Estimates, from a fitted model

ML-estimated energy gap [eV]
Sr0.85Mn0.15CO3: 4.3
Bi12AsO20: 3.1
Hg0.9Mg0.1Se: 0.60
SrH9Re: 3.7
Sb3Ru2: 0.21
Zn2BF7: 7.7
K0.6Ba0.4Ge1.5Ga0.5N3: 3.2
Bi0.91Y0.09FeO3 [R3c, rhombohedral]: 2.3
P0.7Au0.3SI: 1.9
Ca0.92Sr0.08Au2F12 [P-4m2, tetragonal]: 3.0
Hg2NbP3: 0.9
Rb0.2Cs1.8CdSnTe4: 1.4
NaCdB5O9: 4.2
Ba0.58Ca0.42CuO2: 1.3
Cs2HfCu2.88Ag0.12F12: 3.6
LiLaO2: 5.3